Rough figures, taken from calculations and perturbed at random

* monoclinic ZrO2 (P21/c), complex of Si at a Zr site and a F atom at an interstitial site: approximate HSE06 (remark: the host may rearrange around Si_Zr–F_i(0); Si_Zr–F_i can rearrange into a lower defect; the host may rearrange around F_i(0); F_i can rearrange into a lower defect) fixed-charge binding energy for Si_Zr(0) + F_i(0) → Si_Zr–F_i(0) 1.03 eV